None of the values below was calculated or measured; each is a machine-learned estimate of what the named method would yield. Some random noise has been added.

The binding energy (energy released when two neutral defects form a neutral pair) that estimated HSE06 assigns to substitutional Mg on the Si site as a nearest neighbour of a single Na atom replacing Ge in SiGe is 2.12 eV.
The estimated HSE06 result for the complex binding energy (sum of the two neutral formation energies minus that of the neutral pair) of the first-neighbour pair formed by the Mo_i defect and one Te atom in place of a host Si atom in Si is 0.5 eV.
When Al on the Si sublattice at the Si(111) face beneath a layer of Sr (fcc) (remark: an idealized interface) is treated with estimated r2SCAN, the segregation energy is about -1.9 eV.
We report the estimated r2SCAN relaxed separation work for Nb-ended NbB2(0001) (aluminium diboride structure) coated with Sb(0001), with an amount of Cl equivalent to 0.86 ML at the boundary (remark: not checked against measurements) as 0.01 J/m².
We report the estimated r2SCAN relaxed work of adhesion for Ag(111)/TaN(10-11) (ε-TaN structure) with H at an areal density of 6.0 nm^-2 between film and substrate (remark: not checked against measurements) as 0.69 J/m².
